Surrogate-model predictions

monoclinic HfO2, Cr_i interstitial beside Lu at a Hf site
functional: ML-HSE06
remark: shallow levels aren't counted
transition level above valence band (-1/-2): 5.1 eV